These calculated values have been blurred a little, so none is exact.

Approximate HSE06 hybrid DFT binding energy (positive if they attract) (Fermi level at mid-gap) for Cl on S's site next to a vacancy of Zn in zinc-blende ZnS (F-43m): about 1.30 eV.
The lowest energy found relative to the nearest pair (charge 0, 4.57 Å apart) obtained with approximate r2SCAN meta-GGA for Ga(Zn)–N(O) in zincite (zinc oxide) is 0.55 eV.
Checked the approximate HSE06 hybrid DFT binding energy (positive if they attract) (between neutral defects) for O(P)–Se(P) in cubic indium phosphide (No. 216) (remark: the host may rearrange around O_P–Se_P(0)) and got 0.99 eV.
If approximate HSE06 + spin-orbit coupling is used for the interface of Al₀.₆₈₇₅In₀.₃₁₂₅N with Al₀.₈₇₅In₀.₁₂₅N, coherently strained to (0001)-oriented GaN, the resulting electron barrier from the first layer into the second is about 0.57 eV.
Approximate r2SCAN meta-GGA puts the migration barrier (in all three dimensions) for vacancy-mediated vanadium diffusion on the Cu sublattice in copper (No. 225, fcc) at about 0.63 eV.
The binding energy (positive if they attract) (between neutral defects) that approximate HSE06 hybrid DFT assigns to Si(In)–V(P) in zinc-blende indium phosphide is about 0.4 eV.
For F on O's site in wurtzite BeO (P63mc), the metastable transition level below conduction band (-1/-2) at the approximate HSE06 hybrid DFT level of theory is 0.46 eV.
For a system consisting of the Ge/Si(110) heterostructure with an interfacial Ge or Si atom replaced by B (0.8×10¹⁴ atoms/cm²), the approximate r2SCAN meta-GGA segregation energy (from the interior of Ge) is about 0.09 eV.
Modelling hexagonal BN(0001)/rhombohedral CuAlO₂(011̄2) with approximate r2SCAN+rVV10 with HSE06 band edges, one finds that the valence offset (film less substrate) is about -1.10 eV.
The entry for Ru dissolved in Rh at 550 K records the approximate r2SCAN meta-GGA segregation energy at the deepest site as -0.02 eV.
Next is V(O)-mediated S(O) diffusion in indium oxide (No. 206, bixbyite, +2 charge state), where approximate r2SCAN meta-GGA puts the top of the highest hop in which the guest moves at 2.50 eV.
When the Ge/Si(111) interface is treated with approximate HSE06 hybrid DFT, the valence band offset (Ge less Si) is about 1.03 eV.
For the top of the highest hop in which the guest moves of V(Sc)-mediated Y(Sc) diffusion in scandium oxide (No. 206, bixbyite, -3 charge state), approximate HSE06 hybrid DFT yields 2.31 eV.
Within approximate HSE06 hybrid DFT, the metastable transition level above valence band (+4/+3) for N on O's site in ZrSiO4 (I41/amd) (remark: the host may rearrange around N_O(+4)) comes to about 1.3 eV.
Within the approximate r2SCAN meta-GGA approximation, the binding energy (positive if they attract) (C_Ga(+1) + Mn_Ga(-1) → C_Ga–Mn_Ga(0)) for C(Ga)–Mn(Ga) in hexagonal gallium nitride takes the value about 1.0 eV.
The approximate r2SCAN meta-GGA value of the segregation energy per defect for a Σ5(210) grain boundary in Cu with O in hole 1, in a 2-fold cell is -1.3 eV.
This section concerns Cl(O)–Na(Zn) in wurtzite zinc oxide (remark: a level of Na_Zn may be missing), whose binding energy (positive if they attract) (between neutral defects) in approximate HSE06 hybrid DFT is about 3.61 eV.
